Estimates for ideal, clean interfaces

Crystal; Functional; Remark; W_sep [J m⁻²]
CuS2 (100) (Pa-3)/SrZrO3 (101) (Pnma); surrogate r²SCAN+rVV10; this method failed a lab check: work of separation; 0.7
Fm-3m LaH2(111) on Cmc21 Rb2Se3(110); surrogate r²SCAN+rVV10; this method failed a lab check: work of separation; 1.5
PdHg (110) (P4/mmm)/Ga (111) (Cmce); surrogate r²SCAN+rVV10; -; 2
CsAu (100) (Pm-3m)/GeTe (11-20) (R3m); surrogate r²SCAN+rVV10; -; 0.8
P63mc MoN(10-10) on P4/mmm PdHg(101); surrogate r²SCAN+rVV10; -; 2.2
Co2Al9 (101) (P2_1/c)/AlN (0001)A (P6_3mc); surrogate r²SCAN+rVV10; this method failed a lab check: work of separation; 3.8
Ru (10-10) (P6_3/mmc)/BiSe2 (10-1) (C2/m); surrogate r²SCAN+rVV10; this method failed a lab check: work of separation; 2.9
R-3m RbTmS2(0001) on C2/c GdNbO4(010); surrogate r²SCAN+rVV10; -; 0.3
TiSi2 (010) (Fddd)/RuB2 (001) (Pmmn); surrogate r²SCAN+rVV10; -; 3.8
Fe (100) (Im-3m)/HfB2 (10-11) (P6/mmm); surrogate r²SCAN+rVV10; -; 4.3
NiAl(110) on ZrO2(110) (polar orthorhombic hafnia structure); surrogate r²SCAN+rVV10; this method failed a lab check: a work of adhesion's change between two substrates; 1.7
Pm-3m SrHg(100) on P-3m1 SiTe2(0001); surrogate r²SCAN+rVV10; -; 1.8
R-3m RbTbSe2(10-14) on Pnma SrCaSi(001); surrogate r²SCAN+rVV10; -; 0.7
Fd-3m YPt2(111) on Pm-3m HoTl(111); surrogate r²SCAN+rVV10; -; 3.5
Im-3m W(111) on R-3m MgAl2Se4(0001); surrogate r²SCAN+rVV10; this method failed a lab check: work of separation; 0.9
P63/mmc Er(10-10) on Fm-3m KCl(100); surrogate r²SCAN+rVV10; this method failed a lab check: work of separation; 0.3
V (110)/N-terminated ε-TaN-type TaN (11−21); surrogate r²SCAN+rVV10; this method has passed no lab check, and failed one on pairs that react; 4.8
Ti (0001) (P6_3/mmc)/CoSn (0001) (P6/mmm); surrogate r²SCAN+rVV10; -; 5.1
Mo2C (010) (Pbcn)/Fe (110) (Im-3m); surrogate r²SCAN+rVV10; -; 4.6
InSb (110) (F-43m)/Cu2CdSnTe4 (001) (I-42m); surrogate r²SCAN+rVV10; -; 0.4
MgF2 (100) (P4_2/mnm)/CsN3 (112) (I4/mcm); surrogate r²SCAN+rVV10; -; 0.5
P63/mmc Cd(0001) on P6322 BaAl2O4(10-10); surrogate r²SCAN+rVV10; this method failed a lab check: work of separation; 0.7
TaN (100) (Fm-3m)/TiRu (110) (Pm-3m); surrogate r²SCAN+rVV10; -; 3.5
BaMg2P2 (0001) (P-3m1)/TiS2 (0001) (P-3m1); surrogate r²SCAN+rVV10; -; 0.7